# Properties predicted by machine learning for materials that may not exist

SrMg6NiO8 (space group P4/mmm) | ML-r2SCAN+U | bulk modulus: 151 GPa
crystalline AlV/ZrO<sub>2</sub> | ML-r2SCAN (remark: a learned potential made the glass) | unrelaxed work of separation: 2.78 J/m²
NaTaO<sub>3</sub>–CaHfO<sub>3</sub> heterointerface grown on KTaO<sub>3</sub>(001) | an ML model of a dielectric-dependent hybrid + spin-orbit coupling (remark: this method failed a lab check) | electron barrier from the first layer into the second: 2.35 eV
monoclinic ordered Ca<sub>3</sub>SbAs<sub>0.5</sub>P<sub>0.5</sub> (space group P2<sub>1</sub>/c), point defect C<sub>As</sub> | ML-r2SCAN+rVV10 with HSE06 band edges (remark: further charges may be stable) | transition level above valence band (+1/0): 0.19 eV
monolayer GaSe on Co(10-10) | ML-r2SCAN+rVV10 | unrelaxed work of separation: 0.79 J/m²
monoclinic Mo1 N5 W2 (space group Cm), neutral point defect v<sub>N</sub>, N-rich | ML-r2SCAN | defect formation energy: 1.67 eV
trigonal ordered Ba<sub>0.75</sub>Ca<sub>0.25</sub>SbO (space group P-3) | ML-HSE06 | predicted band gap: 0.34 eV
monoclinic Al2 Co6 Fe21 Y2 Zr9 (space group C2) | ML-r2SCAN | energy of formation: -0.18 eV per atom
AgNbO<sub>3</sub>–SrHfO<sub>3</sub> heterointerface grown on BaTiO<sub>3</sub>(001) | an ML model of a dielectric-dependent hybrid + spin-orbit coupling (remark: this method failed a lab check) | hole barrier from the first layer into the second: 1.25 eV
amorphous Hf53Sr39Si8 oxide | ML-r2SCAN (remark: a learned potential made the glass) | static dielectric constant: 14.5
film of rhombohedral As(0001) on cubic KCl(100), fit 2 | ML-r2SCAN+rVV10 with HSE06 band edges (remark: this method failed a lab check) | electron barrier: 3.74 eV
orthorhombic Fe1 O3 Y1 (space group Pnma), (100) surface plane | ML-RPBE | adsorption energy of O by RPBE: 2.03 eV
GeAs4O7 (space group P-3m1), (10-12) surface, from the bulk band edges | ML-HSE06 | ionization potential: 6.09 eV
Cmcm La3TaO7(001) on P21/c LaVO4(010), fit 2 | ML-r2SCAN+rVV10 with HSE06 band edges | valence offset (film less substrate): 1.25 eV
orthorhombic Al3 Hf1 Si6 Y5 (space group Imm2) | ML-r2SCAN | shear modulus: 70 GPa
monoclinic In1 S4 Tl2 Y1 (space group P2/m) | ML-r2SCAN+rVV10 | mean electron mass: 0.36 electron masses
orthorhombic Al2 Pb1 S4 (space group Cccm), (010) surface plane | ML-r2SCAN | ionization potential: 5.80 eV
C6H10Ag2I2N2S2 (space group P-1) | ML-r2SCAN+rVV10 | mean electron mass: 3.2 electron masses
rhombohedral Li4 Mg1 O3 (space group R-3m) | ML-vdW-DF-cx | energy of formation: -2.18 eV per atom
magnesium in hexagonal close-packed cobalt at 600 K | ML-r2SCAN | free energy of segregation to grain boundaries: -0.46 eV
Pt5Sn2 (space group P4/mmm), Pt and Sn on each other's sites, charge: 0 | ML-r2SCAN | energy to exchange two nearby atoms: 1.92 eV
tetragonal LuVO<sub>4</sub>(100)/GdHoO<sub>3</sub>(100) [Pnma] heterojunction | ML-r2SCAN+rVV10 with HSE06 band edges (remark: 4f levels left out) | valence offset (film less substrate): -1.10 eV
SrBr4Sb12 (space group Im-3) | ML-r2SCAN | predicted band gap: 0.83 eV
Al<sub>0.25</sub>Ga<sub>0.75</sub>As–In<sub>0.6875</sub>Ga<sub>0.3125</sub>P heterointerface grown on InP(001) | ML-HSE06 + spin-orbit coupling (remark: this method failed a lab check) | electron barrier from the first layer into the second: -0.05 eV